Estimates, from a fitted model

# ML-estimated energy gap [eV]; ML-estimated high-frequency dielectric constant; ML-estimated enthalpy of formation from the elements [eV/atom]
RbPMg0.98Sr0.02O4 | 7.27, 2.4, -2.86
IPb4BrO4 | 2.74, 5.6, -1.12
CrH3O7P | 2.75, 3.0, -1.63
Ge0.9Si0.1O2 | 5.14, 2.9, -2.06
strontium nitride | 0.99, 6.0, -0.70
Li2CdGeSe4 | 2.20, 5.4, -0.86
Tb3.96Ho0.04Si3S12 | 2.93, 5.9, -1.66
LiSrInO3 | 4.23, 3.7, -2.40
Cr0.7Ca2Sc0.3SbO6 | 2.71, 4.0, -2.74
Sr3CuPdO6 | 1.49, 4.7, -2.11
Er0.9Gd0.1Cl3 | 5.99, 3.0, -2.59
SrHfSi2O7 | 6.92, 3.0, -3.45
InAs0.63Sb0.37 | 0.13, 13, -0.23
CuIrPtS4 | 0.63, 13, -0.45
Cd2Sn2P0.85Zn0.15Sb3 | 0.26, 15, -0.09
CsLaSe2 | 3.20, 4.8, -2.03
BiZnPO | 0.75, 12, -0.76
Si0.09Ge0.91 | 0.81, 16, -0.04
Sb1.94Li0.06S3 (Pnma) | 1.71, 12, -0.30
Sr3Y2S7 | 2.72, 5.1, -2.31
ScNb2PO5 | 1.27, 7.8, -2.85
monoclinic AlSnBiS4 (P2_1) | 1.61, 7.7, -0.74
monoclinic V0.7Fe0.3O2 (P2_1/c) | 1.37, 5.4, -2.25
Sr2BaTe0.08Mo0.92O6 | 2.86, 4.1, -2.82
DyTlSe2 | 1.49, 7.8, -1.51
rhombohedral Cs4Bi2Mn0.95Mg0.05F12 (R-3m) | 3.69, 2.6, -2.75
O20.9Cl1.1H14 | 3.97, 2.4, -0.35
CsCe2AgSe4 (Cmcm) | 1.65, 5.4, -1.74
TaTlSe2O7 | 4.12, 4.1, -1.61
Sn0.94Ge0.06S | 1.14, 13, -0.50
Mn0.8Hg0.2Ag4Sb2S6 | 1.55, 8, -0.32
orthorhombic Mg0.1Ge0.9Se (Pnma) | 1.28, 13, -0.37